According to ML-r2SCAN+rVV10 with HSE06 band edges, single-layer Bi2Te3 supported on W(110) (remark: this method failed a lab check) has an n-type Schottky barrier of -0.61 eV.
According to ML-r2SCAN+rVV10 with HSE06 band edges, single-layer arsenene supported on Mg(0001) (remark: this method failed a lab check) has an n-type Schottky barrier of 0.56 eV.
According to ML-r2SCAN+rVV10 with HSE06 band edges, monolayer ZrS2 on Ta(110) (remark: this method failed a lab check) has an n-type Schottky barrier of 0.66 eV.
At the ML-r2SCAN+rVV10 with HSE06 band edges level, single-layer BiOBr supported on As(01-12) (remark: this method failed a lab check) shows an n-type Schottky barrier of -0.21 eV.
At the ML-r2SCAN+rVV10 with HSE06 band edges level, single-layer WS2 supported on IrTe2 (remark: this method failed a lab check) shows an n-type Schottky barrier of 1.10 eV.
According to ML-r2SCAN+rVV10 with HSE06 band edges, single-layer WS2 supported on TiN(100) (remark: this method failed a lab check) has an n-type Schottky barrier of 0.12 eV.
At the ML-r2SCAN+rVV10 with HSE06 band edges level, monolayer GaTe on As(01-12) (remark: this method failed a lab check) shows an n-type Schottky barrier of 0.82 eV.
According to ML-r2SCAN+rVV10 with HSE06 band edges, single-layer α-In2Se3 (tetrahedral In down) supported on Ir(110) (remark: this method failed a lab check) has an n-type Schottky barrier of 0.11 eV.
According to ML-r2SCAN+rVV10 with HSE06 band edges, single-layer HfS2 supported on VN(100) (remark: this method failed a lab check) has an n-type Schottky barrier of 0.26 eV.
At the ML-r2SCAN+rVV10 with HSE06 band edges level, single-layer α-In2Se3 (tetrahedral In down) supported on TaN(110) (remark: this method failed a lab check) shows an n-type Schottky barrier of 0.47 eV.
At the ML-r2SCAN+rVV10 with HSE06 band edges level, single-layer ZrNCl supported on AuAl2(111) (remark: this method failed a lab check) shows an n-type Schottky barrier of 0.11 eV.
At the ML-r2SCAN+rVV10 with HSE06 band edges level, single-layer PdSe2 supported on Au(110) (remark: this method failed a lab check) shows an n-type Schottky barrier of 0.80 eV.
According to ML-r2SCAN+rVV10 with HSE06 band edges, single-layer WSe2 supported on CoSi2(110) (remark: this method failed a lab check) has an n-type Schottky barrier of 0.86 eV.
At the ML-r2SCAN+rVV10 with HSE06 band edges level, single-layer phosphorene supported on Fe(110) (remark: this method failed a lab check) shows an n-type Schottky barrier of 0.60 eV.
According to ML-r2SCAN+rVV10 with HSE06 band edges, single-layer BiOBr supported on Ti2CCl2 (remark: this method failed a lab check) has an n-type Schottky barrier of -0.09 eV.
According to ML-r2SCAN+rVV10 with HSE06 band edges, single-layer HfS2 supported on NbSe2 (remark: this method failed a lab check) has an n-type Schottky barrier of 0.83 eV.
According to ML-r2SCAN+rVV10 with HSE06 band edges, monolayer SnSe on IrO2(110) (remark: this method failed a lab check) has an n-type Schottky barrier of 0.90 eV.
At the ML-r2SCAN+rVV10 with HSE06 band edges level, single-layer WSSe (S side down) supported on Hf(10-10) (remark: this method failed a lab check) shows an n-type Schottky barrier of 0.92 eV.
At the ML-r2SCAN+rVV10 with HSE06 band edges level, single-layer WSSe (S side down) supported on Tl(0001) (remark: this method failed a lab check) shows an n-type Schottky barrier of 0.21 eV.
According to ML-r2SCAN+rVV10 with HSE06 band edges, monolayer ZrSe3 on Al(111) (remark: this method failed a lab check) has an n-type Schottky barrier of 0.32 eV.
According to ML-r2SCAN+rVV10 with HSE06 band edges, single-layer SnS2 supported on Td-WTe2 (remark: this method failed a lab check) has an n-type Schottky barrier of 0.26 eV.
According to ML-r2SCAN+rVV10 with HSE06 band edges, monolayer MoSSe (Se side down) on RhTe2 (remark: this method failed a lab check) has an n-type Schottky barrier of 1.19 eV.
According to ML-r2SCAN+rVV10 with HSE06 band edges, single-layer GeS supported on Ag(110) (remark: this method failed a lab check) has an n-type Schottky barrier of 0.79 eV.
According to ML-r2SCAN+rVV10 with HSE06 band edges, monolayer BiOI on TiTe2 (remark: this method failed a lab check) has an n-type Schottky barrier of 0.18 eV.
At the ML-r2SCAN+rVV10 with HSE06 band edges level, monolayer PbI2 on Co(0001) (remark: this method failed a lab check) shows an n-type Schottky barrier of -0.04 eV.
At the ML-r2SCAN+rVV10 with HSE06 band edges level, single-layer ZrSe2 supported on As(0001) (remark: this method failed a lab check) shows an n-type Schottky barrier of 0.23 eV.
At the ML-r2SCAN+rVV10 with HSE06 band edges level, monolayer SnSe2 on TiSe2 (remark: this method failed a lab check) shows an n-type Schottky barrier of 0.40 eV.
According to ML-r2SCAN+rVV10 with HSE06 band edges, single-layer HfS2 supported on Bi(01-12) (remark: this method failed a lab check) has an n-type Schottky barrier of 0.26 eV.
According to ML-r2SCAN+rVV10 with HSE06 band edges, single-layer Sb2Te3 supported on NiSi2(110) (remark: this method failed a lab check) has an n-type Schottky barrier of -0.12 eV.
At the ML-r2SCAN+rVV10 with HSE06 band edges level, single-layer MoSi2N4 supported on NiTe2 (remark: this method failed a lab check) shows an n-type Schottky barrier of 0.95 eV.
At the ML-r2SCAN+rVV10 with HSE06 band edges level, single-layer PbI2 supported on Ru(0001) (remark: this method failed a lab check) shows an n-type Schottky barrier of 0.02 eV.